Every entry in this file is a machine-learned estimate of what the listed functional would return, not a calculated or measured result. Some random noise has been added.

In this work, the interface segregation energy (lowest-energy interface site minus semiconductor bulk site) for the Zr2Si/Ge(111) interface with a single P atom replacing Ge (remark: an idealized interface) at the surrogate r2SCAN level is about -1.34 eV.
What does surrogate r2SCAN give for the minimum segregation energy (interface minus semiconductor interior, at the most favourable site) of a substitutional Zn atom sitting between the Bi film and the Ge(001) surface (remark: an idealized interface)? -0.68 eV.
As for an extra N atom between lattice sites sitting between the RuO2 film and the Si(001) surface (remark: an idealized interface), the bulk-to-interface transfer energy (dopant energy at the best interface site minus that in the semiconductor) with surrogate r2SCAN comes out at -3.6 eV.
Applied to the B_Si substitutional defect at the buried interface of amorphous Ti0.6Zn0.4O1.6-covered SiGe(001) (remark: an idealized interface; a learned potential made the glass), surrogate r2SCAN gives the best-site segregation energy (interface minus semiconductor interior) as -0.3 eV.
Modelling the vanadium interstitial at the Si(111) face beneath a layer of RhSn2 (remark: an idealized interface) with surrogate r2SCAN, one finds that the segregation energy (dopant energy at the best interface site minus that inside the semiconductor) is -1.8 eV.
Applied to IrGe on SiGe(110) with one F atom in an interstitial position at the interface (remark: an idealized interface), surrogate r2SCAN gives the segregation energy (negative when the best interface site is more stable than a site inside the semiconductor) as about -0.9 eV.
Estimated segregation energy (final minus initial energy as the dopant leaves the semiconductor interior for the best interface site) for an interface between amorphous Ho2Si2O7 and Si(001) containing a single Ti interstitial (remark: an idealized interface; a learned potential made the glass) (surrogate r2SCAN): -4.5 eV.
The value we adopt for the surrogate r2SCAN segregation energy of Bi occupying one Si site at the buried interface of Zr6FeAl2 (relaxed from COD 8104156)-covered Si(001) (remark: an idealized interface) is -1.69 eV.
This section concerns NbS on Si(001) with one Ti atom in an interstitial position at the interface (remark: an idealized interface), whose segregation energy (dopant energy at the best interface site minus that inside the semiconductor) in surrogate r2SCAN is about -1.90 eV.
Modelling Bi on a host lattice site at the interface that Ge(111) forms with CoSi (remark: an idealized interface) with surrogate r2SCAN, one finds that the segregation energy (energy change on moving the dopant from inside the semiconductor to its most stable interface site) is -0.9 eV.
The surrogate r2SCAN value of the bulk-to-interface transfer energy (dopant energy at the best interface site minus that in the semiconductor) for the Zr interstitial at the interface between Ti5Si3 and Ge(110) (remark: an idealized interface) is -4.3 eV.
We consider the H_i defect at the junction of NiGe (MnP type) and Si(111) (remark: an idealized interface), for which the surrogate r2SCAN segregation energy per atom (most stable interface position minus a position inside the semiconductor) is -0.8 eV.
For an interface between amorphous Ga2O3 and Si(001) containing a single Pt interstitial (remark: an idealized interface; a learned potential made the glass), the solute segregation energy (energy with the dopant at its preferred interface site less that with it in the semiconductor) at the surrogate r2SCAN level of theory is about -1.3 eV.
Result for Ir2Si (Co2Si type) on SiGe(001) with Mg substituting for Si at the interface (remark: an idealized interface), surrogate r2SCAN level, segregation energy (energy change on moving the dopant from inside the semiconductor to its most stable interface site): about -2.66 eV.
